Estimates, from a fitted model

Columns: ML-estimated dielectric constant; ML-estimated band gap [electron volts]; ML-estimated mean atomic volume [Å³ per atom]; ML-estimated thermal conductivity [W/(m K)]; ML-estimated characteristic Debye temperature [kelvins]
cubic Ge2 K1 La1 S6 [#221]: 12 2.9 25.0 0.99 239
Fe0.89Mg1.11DyO4: 15 2.3 11.75 5.1 530
La1 S4 Ta1: 26 1.4 22.5 1.13 266
Cu1 Mn1 O6 Pr2: 21 1.1 11.64 2.53 407
Sr0.94Mn1.1Te0.9O6: 11 2.2 13.23 3.87 416
tetragonal Ca1 Co1 Gd1 O4 [#139]: 18 2.4 12.01 3.52 461
SrTi0.64Sn0.36O3: 62 3.3 12.28 4.10 519
Mg1 O5 Sn2: 10 4.0 12.20 9.7 507
S8 Sn1 V4: 15 0.24 18.09 2.03 350
Pb0.85Sr0.15O: 18 2.5 19.74 1.54 177
SmCrSe3: 20 0.66 21.4 1.44 272
C3 Mg3 Os2 S9 Se4: 8 2.1 22.9 1.93 203
Cs3 O13 Si2 Ta3: 29 4.3 15.20 1.49 378
Ba2Mg0.92Zn0.08WO6: 19 3.6 13.32 3.65 413
O5 Se1 Zr1: 12 4.7 14.85 4.53 391
Cl1 Lu1 O3 Sr2: 15 5.2 17.59 2.43 329
Mg0.03TiPb0.97O3: 110 3.7 12.86 2.52 316
Gd2MnZnO6: 20 2.3 11.34 2.27 413
Cs3GdI6: 6.2 3.6 51.7 0.54 99.6
Nd2MgSnO6: 18 4.8 12.58 3.63 468
H2O12Si3Sr3Zr: 10 6.1 12.74 1.60 472
O3 Pr1 Sm1: 25 4.7 15.35 2.01 384
Bi1 Eu1 O3: 27 2.6 15.19 2.74 302
Nd1 O3 Yb1: 23 4.0 14.14 3.22 391